Estimates, from a fitted model

For each compound: ML-estimated incompressibility [gigapascals]; ML-estimated Debye characteristic temperature [K]; ML-estimated Young's modulus [GPa]; ML-estimated hardness [gigapascals]; ML-estimated atomic volume [Å³]
Nb2Ni2Sb: 166, 288, 169, 6.5, 15.71
Ba(WBr3)2: 17.9, 122, 20.9, 1.07, 30.8
Ca2H7La: 51, 468, 89, 3.51, 12.22
Fe3Ti: 162, 457, 193, 6.3, 12.39
NaCaNi2SnF9: 65, 368, 74, 2.66, 13.07
YbMn2As2: 55, 267, 90, 4.17, 21.4
MnGe2: 93, 390, 151, 4.69, 15.04
K0.9Zr0.1: 4.24, 97.0, 3.57, 0.172, 67.8